Estimated by a model fitted to DFT

Ga2O3 in C2/m, interstitially diffusing I with charge +1, β-phase
functional: estimated r2SCAN
migration barrier: 0.32 eV

diamond-cubic Ge in Fd-3m, Al_Ge-In_Ge complex
functional: ML-estimated HSE06
pair binding energy for a Fermi level at mid-gap: -0.64 eV

HfZrO4 in Pc, Fe interstitial beside Ga at a Zr site, an ordered alloy
functional: ML-HSE06
remark: shallow levels aren't counted
position of the +2/+1 level above the VBM: 2.15 eV

θ-Al2O3, Li_i interstitial next to interstitial sodium
functional: ML-HSE06
equilibrium binding energy at mid-gap: -0.37 eV